A fitted model's guesses for real and hypothetical materials:

[ML-r2SCAN+rVV10] a-Hf-Al-O-N (cation ratio Hf:Al = 90:10, N/(N+O) = 0.28) (remark: a learned potential made the glass): ρ = 9.41 g/cm³
[ML-DFT (r2SCAN)] amorphous Co–Fe–B alloy (61 at.% Co, 25 at.% Fe and 14 at.% B) (remark: a learned potential made the glass): ρ = 8.20 g/cm³
[ML-r2SCAN+rVV10] amorphous Al73Si22Nb5 oxide (remark: a learned potential made the glass): ρ = 3.10 g/cm³
[ML-r2SCAN+rVV10] amorphous Si57B43 oxynitride with 66% N (remark: a learned potential made the glass): ρ = 2.51 g/cm³